Learned estimates of DFT results (not calculations)

MgCr6Sn (I4/mmm), (301) surface / ML-RPBE / RPBE-calculated adsorption energy E_ads for CH₃ 0.27 eV
Ge₂Mn₂O₇ (Fd3̄m), (111) surface plane / an ML model of the study of adsorption in HSE06+D4 (starting from r2SCAN's structures) / HSE06+D4 adsorption energy of nitrogen 2.15 eV